Neural-network predictions for known or invented materials (not calculations):

Q: What does ML-r2SCAN and r2SCAN+rVV10 give for Sr3Al2Ga6Te5S19 (space group P1)?
A: The static dielectric constant is 15.